Surrogate-model predictions

Q: What does ML-estimated r2SCAN+rVV10 give for Re (0001)/Hf<sub>5</sub>Si<sub>3</sub> (0001)?
A: The interfacial work of separation is 4.29 J/m².

Task: estimate the ML-estimated r2SCAN+rVV10 result for HfSi<sub>2</sub> (010)/ZnGa<sub>2</sub>O<sub>4</sub> (100) (remark: this method failed a lab check: work of separation).
Answer: interfacial work of separation 2.78 J/m²

Task: estimate the ML-estimated r2SCAN+rVV10 result for Bi (0001)/Ru<sub>5</sub>Si<sub>3</sub> (010).
Answer: interfacial work of separation 1.71 J/m²

Task: estimate the ML-estimated r2SCAN+rVV10 result for MoGe<sub>2</sub> (101)/PbTi<sub>3</sub>O<sub>7</sub> (101) (remark: this method failed a lab check: work of separation).
Answer: interfacial work of separation 0.97 J/m²

Q: What does ML-estimated r2SCAN+rVV10 give for Y<sub>3</sub>Ge<sub>4</sub> (001)/Pb (111)?
A: The interfacial work of separation is 1.22 J/m².

Q: What does ML-estimated r2SCAN+rVV10 give for HfSi (001)/TiAlN<sub>2</sub> (001) [rock salt (100)]?
A: The interfacial work of separation is 1.94 J/m².

Q: What does ML-estimated r2SCAN+rVV10 give for R-3m Pt3Te4(0001) on P63/mmc Ta2AlC(0001)?
A: The interfacial work of separation is 2.32 J/m².

Q: What does ML-estimated r2SCAN+rVV10 give for bcc W (111)/Sr<sub>3</sub>P<sub>4</sub> (010) (remark: this method failed a lab check: work of separation)?
A: The interfacial work of separation is 2.16 J/m².

Q: What does ML-estimated r2SCAN+rVV10 give for Nb<sub>3</sub>B<sub>2</sub> (110)/LaMg<sub>3</sub> (110)?
A: The interfacial work of separation is 3.21 J/m².

Q: What does ML-estimated r2SCAN+rVV10 give for ThN (100)/Ni<sub>3</sub>B (011)?
A: The interfacial work of separation is 3.32 J/m².

Task: estimate the ML-estimated r2SCAN+rVV10 result for Ti<sub>6</sub>O (10-10)/rhombohedral Ga<sub>2</sub>O<sub>3</sub> (10-11) (remark: this method failed a lab check: work of separation).
Answer: interfacial work of separation 4.29 J/m²

Task: estimate the ML-estimated r2SCAN+rVV10 result for SrSn (001)/GaSb (100) (remark: this method failed a lab check: work of separation).
Answer: interfacial work of separation 1.09 J/m²

Task: estimate the ML-estimated r2SCAN+rVV10 result for Cu (100)/LaCu<sub>2</sub> (10-10).
Answer: interfacial work of separation 2.93 J/m²

Task: estimate the ML-estimated r2SCAN+rVV10 result for β-W (111)/Co<sub>2</sub>MnSi (111).
Answer: interfacial work of separation 6.25 J/m²

Task: estimate the ML-estimated r2SCAN+rVV10 result for SrTl (100)/RbHoSe<sub>2</sub> (10-11) (remark: this method failed a lab check: work of separation).
Answer: interfacial work of separation 0.87 J/m²

Q: What does ML-estimated r2SCAN+rVV10 give for WTe<sub>2</sub> (001)/Ba<sub>2</sub>SnO<sub>4</sub> (001) (remark: this method failed a lab check: work of separation)?
A: The interfacial work of separation is 0.37 J/m².